Learned estimates of DFT results for materials that may not exist:

We ran ML-r2SCAN+rVV10 with HSE06 band edges on molybdenum replacing vanadium in orthorhombic vanadium pentoxide (space group Pnma, No. 62) (remark: further charges may be stable) and found that its transition level ε(0/1+) measured from the VBM is 2.71 eV.

We ran ML-r2SCAN with HSE06 band edges on a vacancy on the oxygen sublattice in rhombohedral Hg3WO6 (space group R-3, No. 148) (remark: further charges may be stable) and found that its transition level ε(0/1+) measured from the VBM is 1.92 eV.

When sulfur replacing oxygen in trigonal gallium phosphate (space group P3121, No. 152) is calculated with ML-HSE06 (remark: further charges may be stable), the transition level ε(0/1+) measured from the VBM is 1.49 eV.

We ran ML-HSE06 on oxygen replacing nitrogen in tetragonal ordered Sc0.5Al0.5N (space group I-42d, No. 122) (remark: further charges may be stable) and found that its transition level ε(0/1+) measured from the VBM is 3.66 eV.

When O on Se's site in MoSe2 (space group R3m) is calculated with ML-r2SCAN+rVV10 with HSE06 band edges (remark: further charges may be stable), the transition level ε(0/1+) measured from the VBM is 0.01 eV.

When aluminum replacing magnesium in cubic ordered Mg0.25Cd0.75O (space group P-43m, No. 215) is calculated with ML-HSE06 (remark: further charges may be stable), the transition level ε(0/1+) measured from the VBM is 1.83 eV.

When vanadium replacing tin in trigonal CBTS (space group P3121, No. 152) is calculated with ML-HSE06 (remark: further charges may be stable), the transition level ε(0/1+) measured from the VBM is 0.10 eV.

When manganese replacing gallium in monoclinic Ba5Ga6O14 (space group P21/c, No. 14) is calculated with ML-r2SCAN with HSE06 band edges (remark: further charges may be stable), the transition level ε(0/1+) measured from the VBM is 2.43 eV.